None of the values below was calculated or measured; each is a machine-learned estimate of what the named method would yield. Some random noise has been added.

Density functional theory with ML-predicted r2SCAN puts the relaxed work of separation (impurity left on the energetically preferred surface) for the Nb(110)/BaF2(110) (fluorite structure) junction incorporating C at a coverage of 1/3 ML (remark: not checked against measurements) at 0.3 J/m².
We consider the complex formed when the vanadium interstitial joins a cluster of three Si substituted next to a vacancy in germanium (remark: all defects neutral), for which the ML-predicted HSE06 incremental interstitial binding energy is about 3.6 eV.
The ML-predicted HSE06 result for the complex binding energy (sum of the two neutral formation energies minus that of the neutral pair) of a complex of Se on the O sublattice and Pt occupying one Sr site at nearest-neighbour separation in SrTiO3 (I4/mcm) is 1.5 eV.
Property: relaxed film-substrate work of separation; system: the Co(0001)/VB(111) (CrB structure) stack with F at 7.2 atoms per nm² between the layers (remark: this method has passed no lab check, and failed one on pairs that react); ML-predicted r2SCAN+rVV10 value: 1.4 J/m².
The neutral-pair binding energy obtained with ML-predicted HSE06 for the first-neighbour pair formed by one Mo atom in an interstitial position and In occupying one B site in BN (F-43m) is 1.5 eV.
Entry for a single Cr interstitial placed at the IrSn-on-Si(001) interface (remark: an idealized interface): ML-predicted r2SCAN minimum segregation energy (interface minus semiconductor interior, at the most favourable site) = about -1.8 eV.
